formula & space group & case & functional & result \\
\hline
monoclinic CsDyAs4O12 & C2/c, #15 & evaluated at temperature T = 300 K & ML-DFT-r2SCAN & isotopically pure lattice thermal conductivity 1.4 W/(m K) \\
orthorhombic Zn2ThSiN4 & Pmn2_1, #31 & evaluated at temperature T = 300 K & ML-DFT-r2SCAN & isotopically pure lattice thermal conductivity 7 W/(m K) \\
orthorhombic LiScZrS4 & Imma, #74 & evaluated at temperature T = 300 K & ML-DFT-r2SCAN & isotopically pure lattice thermal conductivity 5 W/(m K) \\
orthorhombic GdAl7O12 & I2_12_12_1, #24 & evaluated at temperature T = 300 K & ML-DFT-r2SCAN & isotopically pure lattice thermal conductivity 9 W/(m K) \\
trigonal BaTaAsO6 & P-31c, #163 & evaluated at temperature T = 300 K & ML-DFT-r2SCAN & isotopically pure lattice thermal conductivity 4 W/(m K) \\
triclinic ZnIn3PSe4 & P1, #1 & - & ML-r2SCAN+rVV10 & mean lattice thermal conductivity with one isotope of each element at 300 K by the Boltzmann equation in r2SCAN 5 W/(m K) \\
monoclinic Rb3BaBiZrTe3 & P2_1/c, #14 & temperature: 300 & ML-DFT-r2SCAN & mean lattice thermal conductivity with one isotope of each element at 300 K by the Boltzmann equation in r2SCAN 0.27 W/(m K) \\
tetragonal AgZn2AlTe4 & I-42m, #121 & temperature: 300 & ML-r2SCAN+rVV10 & mean lattice thermal conductivity with one isotope of each element at 300 K by the Boltzmann equation in r2SCAN 4 W/(m K) \\
orthorhombic Fe2Ge2TeO3F7 & Pmc2_1, #26 & evaluated at temperature T = 300 K & ML-r2SCAN+U & isotopically pure lattice thermal conductivity 2.7 W/(m K) \\
rhombohedral NiSiF6 (nickel(II) hexafluorosilicate) & R-3, #148 & evaluated at temperature T = 300 K & ML-r2SCAN+U & isotopically pure lattice thermal conductivity 9 W/(m K) \\
Sr3In2O6 & I4/mmm & - & ML-DFT-r2SCAN & mean lattice thermal conductivity with one isotope of each element at 300 K by the Boltzmann equation in r2SCAN 2.3 W/(m K) \\
Ba2Mn6Ga2S11 & P21 & - & ML-DFT-r2SCAN & mean lattice thermal conductivity with one isotope of each element at 300 K by the Boltzmann equation in r2SCAN 0.9 W/(m K) \\
V21Ga5CuS32 & F-43m & - & ML-r2SCAN+rVV10 & mean lattice thermal conductivity with one isotope of each element at 300 K by the Boltzmann equation in r2SCAN 9 W/(m K) \\
monoclinic Sr2ErSbO6 & P2_1/c, #14 & evaluated at temperature T = 300 K & ML-DFT-r2SCAN & isotopically pure lattice thermal conductivity 4 W/(m K) \\
orthorhombic BaDy2S2Se2 & Cccm, #66 & evaluated at temperature T = 300 K & ML-r2SCAN+rVV10 & isotopically pure lattice thermal conductivity 3 W/(m K) \\
monoclinic K6Ba5CdMo6O27 & C2/c, #15 & - & ML-DFT-r2SCAN & mean lattice thermal conductivity with one isotope of each element at 300 K by the Boltzmann equation in r2SCAN 0.7 W/(m K) \\